Provenance: each value below was estimated by a machine-learned model emulating the named method, and none was calculated or measured. Some random noise has been added.

System: the Te2V cluster in germanium with an interstitial Zn atom attached (remark: all defects neutral); functional: ML-predicted HSE06; interstitial trapping energy: about 3.1 eV.
If ML-predicted HSE06 is used for the Cd_Si substitutional defect and the Bi-on-Si substitution in adjacent positions in the SiGe lattice, the resulting neutral-pair binding energy is 1.1 eV.
Our ML-predicted HSE06 estimate of the pair binding energy (energy of the isolated neutral defects minus that of the neutral pair) for a substitutional Ni atom and an interstitial F atom side by side in Si is 1.2 eV.
According to ML-predicted HSE06, the neutral-pair binding energy for a pair of adjacent defects in germanium comprising a substitutional Zn atom and Bi on the Ge sublattice equals 1.56 eV.
Entry for a dopant-vacancy complex of composition B2In2V in Si: ML-predicted HSE06 total complex binding energy (summed formation energies of the neutral constituents minus that of the neutral cluster) = 4.4 eV.
This section concerns the defect in germanium made by adding an extra O atom between lattice sites to the dopant-decorated vacancy N3V, whose capture energy (drop in energy on adding one neutral interstitial to the neutral cluster) in ML-predicted HSE06 is 1.09 eV.
For an interstitial vanadium atom added to a complex of one vacancy and four B on adjoining lattice sites in silicon, ML-predicted HSE06 gives the interstitial trapping energy (energy before capture minus energy after, neutral charge states throughout) as about 3.3 eV.
For the first-neighbour pair formed by the Nb-on-Ge substitution and substitutional Co on the Ge site in Ge (Fd-3m) (remark: all defects neutral), ML-predicted HSE06 gives the pairwise binding energy as about 1.8 eV.
Method: ML-predicted HSE06; property: binding energy (drop in energy from two distant neutral defects to one neutral pair); structure: the Ti interstitial immediately neighbouring Sb substituting for Ge in germanium; value: 0.5 eV.
